Q: What does ML-HSE06 with spin–orbit coupling give for the interface of Zn<sub>0.75</sub>Cd<sub>0.25</sub>S<sub>0.8125</sub>Se<sub>0.1875</sub> with ZnCdS (68.75% Zn), pseudomorphic on Ge(110) (remark: this method failed a lab check)?
A: The valence band offset ΔE<sub>v</sub> (positive if lower in Zn<sub>0.6875</sub>Cd<sub>0.3125</sub>S) is 0.1 eV.

Task: estimate the ML-RPBE result for the (1 1 -3) surface plane of scandium nickel silicide ScNi<sub>3</sub>Si<sub>2</sub> (C2/m).
Answer: RPBE adsorption energy of CO -1.5 eV

Task: estimate the ML model of a learned potential result for glassy Te<sub>0.65</sub>Ge<sub>0.19</sub>Se<sub>0.12</sub>Si<sub>0.04</sub>.
Answer: ρ<sub>mass</sub> 5.0 g/cm^3

Q: What does ML-r²SCAN give for Tl in the Ti matrix (T = 400 K)?
A: The free energy of solute segregation to grain boundaries is -0.4 eV.

Q: What does ML-PBEsol give for Sc<sub>6</sub>Al<sub>4</sub>GeBi<sub>2</sub>N<sub>2</sub>(0 0 1) surface (P-4m2)?
A: The electron work function is 4.3 eV.

Task: estimate the ML-r²SCAN result for the (001) surface of PdCr3Te8 (C2).
Answer: electron work function 5.2 eV

Q: What does ML-r²SCAN+rVV10 give for Na<sub>2</sub>As<sub>2</sub>OsPtS<sub>4</sub> (P2<sub>1</sub>) (temperature: 300)?
A: The average lattice thermal conductivity κ<sub>L</sub> at 300 K without isotope scattering (Boltzmann transport equation, r2SCAN) is 1.7 W/m·K.

Task: estimate the ML model of the study of adsorption in HSE06 (starting from r²SCAN+rVV10's structures) result for ordered Tc<sub>3</sub>Ge<sub>0.5</sub>Si<sub>0.5</sub>(1 0 0) surface (P4/mmm).
Answer: E<sub>ads</sub> of CO (HSE06) -2.2 eV

Task: estimate the ML-r²SCAN+rVV10 with HSE06 band edges result for the Bi(0001)–monolayer BiOCl interface (remark: this method failed a lab check).
Answer: Schottky barrier height for electrons -0.2 eV

Q: What does ML-r²SCAN give for amorphous Fe55B37Ga8 (remark: a learned potential made the glass; the modulus is about 15% above a fully relaxed glass's)?
A: The Young's modulus of elasticity is 202 GPa.

Task: estimate the ML-HSE06 with spin-orbit coupling result for the lithium tin fluoride Li<sub>2</sub>SnF<sub>6</sub> (R3m).
Answer: estimated E<sub>gap</sub> 7.8 eV

Task: estimate the ML-r²SCAN+U result for Sr<sub>3</sub>Fe<sub>2</sub>TeO<sub>9</sub> (P6<sub>3</sub>mc) (remark: without LO-TO splitting).
Answer: highest Γ-point phonon frequency 794 1/cm

Task: estimate the ML-HSE06 with spin–orbit coupling result for the interface of InGaAs (12.5% In) with HgMgS (25% Hg), pseudomorphic on InP(001) (remark: this method failed a lab check).
Answer: valence band offset ΔE<sub>v</sub> (positive if lower in Hg<sub>0.25</sub>Mg<sub>0.75</sub>S) 1.7 eV

Q: What does ML-r²SCAN+rVV10 give for Sr<sub>2</sub>SeI<sub>2</sub> (R-3m)?
A: The effective mass of holes is 1.3 m_e.

Q: What does ML-r²SCAN+rVV10 give for Ce(001) on Re-ended ReB2(0001) (rhenium diboride structure) (remark: this method failed a lab check)?
A: The interfacial work of separation is 3.6 J/m^2.

Q: What does ML-r²SCAN+rVV10 give for Rh(111) on Ta-ended TaN(0001) (tungsten carbide structure) (remark: this method failed a lab check)?
A: The interfacial work of separation is 6.5 J/m^2.

Q: What does ML-r²SCAN+rVV10 give for In<sub>2</sub>Si<sub>2</sub>O<sub>7</sub>(110) (C2/m) deposited on GaAs(110) (F-43m) (remark: this method failed a lab check)?
A: The interfacial work of separation is 0.9 J/m^2.

Q: What does ML-r²SCAN give for a pair of Ag_Sb and Sb_Ag antisite defects in Ag<sub>3</sub>SbS<sub>4</sub> (I-42m) (charge: 0)?
A: The energy required to interchange two atoms on nearby lattice sites is 2.4 eV.

Task: estimate the ML-r²SCAN result for amorphous S58Ta42 oxynitride with 9% N (remark: a learned potential made the glass).
Answer: estimated energy gap including band tails 2.9 eV

Q: What does ML-r²SCAN give for glassy Ta<sub>0.53</sub>Al<sub>0.32</sub>Hf<sub>0.15</sub>O<sub>2.1</sub> (remark: a learned potential made the glass)?
A: The zero-frequency dielectric constant is 15.

Q: What does ML-r²SCAN give for SmPbNO<sub>4</sub> (P2<sub>1</sub>2<sub>1</sub>2<sub>1</sub>)?
A: The effective mass of holes is 3.1 m_e.

Task: estimate the ML-r²SCAN+U and HSE06 result for Mg2YTaO6 (P21/c).
Answer: low-frequency dielectric constant 29

Task: estimate the ML-r²SCANh result for SiBAsO6 (P212121).
Answer: clamped-ion dielectric permittivity ε(∞) 2.6

Task: estimate the ML-r²SCAN result for the (0001) surface plane of titanium tungsten carbide Ti<sub>21</sub>W<sub>28</sub>C<sub>34</sub> (R3).
Answer: electron work function 4.6 eV